Values estimated by a neural network for real and hypothetical materials

When Hf3NbN2 [P2_1/m] is calculated with ML-r2SCAN, the shear modulus is 119 GPa.
When the (010) surface of ScTa2C3 [Pnma] is calculated with ML-r2SCAN, the adsorption energy of F by r2SCAN is -1.3 eV.
When the (14-1) surface of Nb2TeO6 [P2/c] (from the bulk band edges) is calculated with ML-r2SCAN, the ionization energy is 6.7 eV.
When the GaAs/In0.5625Al0.4375As interface, pseudomorphic on In0.3Ga0.7As(110) is calculated with ML-HSE06+SOC (remark: this method failed a lab check), the electron barrier from the first layer into the second is 0.3 eV.
When double-layer HfNCl is calculated with ML-r²SCAN+rVV10 (remark: this method failed a lab check), the work of separation is 0.25 J/m².
When the GaSb/In0.5Al0.1875Ga0.3125As0.5Sb0.5 interface, pseudomorphic on InAs(001) is calculated with ML-HSE06+SOC (remark: this method failed a lab check), the electron barrier from the first layer into the second is -0.4 eV.
When a Ge2Se5(100) slab [P2_1/c] is calculated with ML-r²SCAN+rVV10, the ionization energy is 5.9 eV.
We ran ML-r2SCAN on amorphous Si43Mg38Al19 oxide (remark: a learned potential made the glass) and found that its estimated gap with tail states is 4.2 eV.
We ran ML-r²SCAN with HSE06 band edges on the VGe2/CdS (0001) interface (remark: this method failed a lab check) and found that its electron barrier is 0.0 eV.
When SrMn2NiO4 [P-3m1] is calculated with ML-r²SCAN+U, the shear modulus is 55 GPa.
We ran ML-HSE06 on Fe on the Mg site in MgZn2S3 [Imm2] (remark: further charges may be stable) and found that its transition level above valence band (0/-1) is 3.3 eV.
When cubic CeO2 (111) covered by orthorhombic W2C (010) is calculated with ML-r²SCAN+rVV10 with HSE06 band edges (remark: this method failed a lab check), the electron barrier is 0.8 eV.
When SrSnPd2S6 [P2_1/c] is calculated with ML-r²SCAN+rVV10, the formation energy is -0.8 eV per atom.
When CsKMnBr4 [P2_1/m] is calculated with ML-r²SCAN+U+rVV10, the estimated band gap is 4.2 eV.
We ran ML-r²SCAN+rVV10 with HSE06 band edges on a film of cubic SrZrO3 (100) on rhombohedral Sr2NBr (0001), coincidence cell 2 and found that its valence offset (film less substrate) is 0.1 eV.
We ran ML-r²SCAN+U and HSE06 on CoWO3(SeO4) [Cm] and found that its static dielectric constant is 10.
We ran ML-r²SCAN with HSE06 band edges on the La2Ni3/BP (001) interface (remark: this method failed a lab check) and found that its electron barrier is 1.0 eV.
When the neutral N vacancy in InAl3N4 [R3m] (at the N-rich extreme) is calculated with ML-r2SCAN, the formation energy is 2.5 eV.
When amorphous Si55Mg28Al17 oxide is calculated with ML-r2SCAN (remark: a learned potential made the glass), the estimated gap with tail states is 4.4 eV.
We ran ML-r2SCAN on the neutral Pd vacancy in PdB2 [Pmmn] (at the Pd-rich extreme) and found that its formation energy is 2.1 eV.
We ran ML-r²SCAN+rVV10 with HSE06 band edges on cubic BAs (110) covered by rhombohedral PdCoO2 (0001) (remark: this method failed a lab check) and found that its electron barrier is 1.4 eV.
We ran ML-r2SCAN on Li3Ca8Ag4Au [Pc] and found that its plasma frequency is 3.4 eV.
When the WNi4/CdZnTe2 (001) interface is calculated with ML-r2SCAN, the interface energy is 1.2 J/m².
We ran ML-HSE06 on amorphous As36Ga31S24Al9 (remark: a learned potential made the glass) and found that its estimated gap without tail states is 2.3 eV.
When double-layer MnCr2Te4 is calculated with ML-r²SCAN+rVV10 (remark: this method failed a lab check), the work of separation is 0.37 J/m².
We ran ML-r²SCAN+rVV10 on Hf (0001)/HfSi2 (111) (C49 type) (remark: this method failed a lab check) and found that its work of separation is 3.7 J/m².
We ran ML-r2SCAN on a Ba2Mg12Au5(10-11) slab [R-3m] and found that its work function is 3.1 eV.
We ran ML-r2SCAN on a (010)-oriented surface of MnB4 (manganese tetraboride) [Pnnm] and found that its work function is 5.2 eV.
When the SrZr0.75Sn0.25O3/Ba0.5Ca0.5Zr0.25Hf0.75O3 interface, pseudomorphic on PbHf0.25Sn0.75O3(001) is calculated with an ML model of a dielectric-dependent hybrid+SOC (remark: this method failed a lab check), the electron barrier from the first layer into the second is -0.4 eV.
We ran ML-r2SCAN on Cu and Mg on each other's sites in MgCu3 [Pm-3m] (charge: 0) and found that its energy to exchange two nearby atoms is 0.4 eV.
We ran ML-HSE06+SOC on the In0.125Ga0.875As0.125Sb0.875/In0.25Al0.75As0.375Sb0.625 interface, pseudomorphic on Cd0.3125Mg0.6875S0.1875Te0.8125(001) (remark: this method failed a lab check) and found that its hole barrier from the first layer into the second is 0.4 eV.
We ran ML-r²SCAN, quasi-harmonic to first order on Mg2ZrAlB8 [P6/mmm] and found that its mean linear thermal expansion at 300 K by r2SCAN is 8 10⁻⁶/K.